| formula | space group | functional | reflectance below the gap |
|---|---|---|---|
| monoclinic ordered Zn₀.₈Mg₀.₂Se | Cm | ML-r2SCAN and PBEsol+U | 0.185 |
| trigonal BaMnRuO₆ | P312 | ML-r2SCAN and HSE06 | 0.177 |
| tetragonal SrGa₄V₂O₁₂ | I4/m | ML-HSE06 | 0.109 |
| RuSi3As2 | P1 | ML-HSE06 | 0.361 |
| tetragonal Li₂B₂Se₅ | I4₁md | ML-r2SCAN | 0.158 |
| monoclinic Ca₂WO₅ | C2 | ML-HSE06 | 0.081 |
| RbCoF3 | Pm-3m | ML-HSE06 | 0.0446 |
| DyLiTe2 | P-421m | ML-r2SCAN and r2SCAN+rVV10 | 0.218 |
| monoclinic AcNbF₇ | P2₁/m | ML-HSE06 | 0.0453 |
| triclinic TiRu₇O₁₂ | P1 | ML-HSE06 | 0.312 |
| Cs3BAs2 | C2/c | ML-HSE06 | 0.126 |
| cubic Na₂LiAlF₆ | Fm3̄m | ML-HSE06 | 0.0259 |
| orthorhombic CsMgInS₃ | Cmcm | ML-r2SCAN and r2SCAN+rVV10 | 0.117 |
| hexagonal Na₅P₃W | P6₃/mcm | ML-HSE06 | 0.208 |
| rhombohedral Ca₆ScIn(BO₃)₆ | R3̄ | ML-r2SCAN+U and HSE06 | 0.073 |
| triclinic Ni₃NbO₆ | P1̄ | ML-HSE06 | 0.184 |
| tetragonal SbF₅ (antimony(V) fluoride) | I4/m | ML-r2SCAN and r2SCAN+rVV10 | 0.0378 |
| rhombohedral La₂GeCl₂ | R3̄m | ML-r2SCAN and r2SCAN+rVV10 | 0.270 |
| HoLa2O4Br | P4/mmm | ML-r2SCAN | 0.114 |
| orthorhombic Sr₃FeCNCl₂ | Pnma | ML-r2SCAN | 0.155 |
| monoclinic RaNi₃(P₂Se₇)₂ | P2₁/c | ML-HSE06 | 0.205 |
| monoclinic BaInGaGeS₆ | Cc | ML-r2SCAN | 0.149 |
| tetragonal TlLa₅Se₈ | I4̄ | ML-HSE06 | 0.235 |
| rhombohedral ZnNiAl₄O₈ | R3m | ML-r2SCAN+U and HSE06 | 0.082 |
| triclinic ZnW₂Cl₁₀ | P1̄ | ML-r2SCAN+U+rVV10 and HSE06 | 0.105 |
| rhombohedral BaSr₃Ga₈Sn₄O₂₄ | R3̄ | ML-r2SCAN | 0.097 |
| CoRh2S4 | Fd-3m | ML-HSE06 | 0.305 |
| triclinic Ca₄TiFeW₂O₁₂ | P1 | ML-r2SCAN+U and HSE06 | 0.156 |
| orthorhombic Hg₂BeTe₃ | Imm2 | ML-r2SCAN | 0.282 |
| monoclinic SrCoCr₂O₈ | C2/m | ML-HSE06 | 0.103 |
| BaBiAuTe2Se | Cmcm | ML-HSE06 | 0.312 |
| orthorhombic Mg₂ZnO₃ | Cmc2₁ | ML-HSE06 | 0.071 |